Calculated results with some random noise added

approximate r2SCAN predicts that the +3 state of B(i) in orthorhombic Si2N2O has a migration barrier (along [0 0 1]) of 1.67 eV.
approximate r2SCAN predicts that W migration by the vacancy mechanism in TaN [P-6m2] (WC-type, on Ta's site, paired with a vacancy of Ta) has a migration barrier (along [0 0 1]) of 4.17 eV.